Machine-learning estimates, not calculations

KZnF$_{3}$(100)/AgIn$_{5}$Se$_{8}$(001) by ML-predicted r2SCAN+rVV10 -> work of separation 0.48 J/m²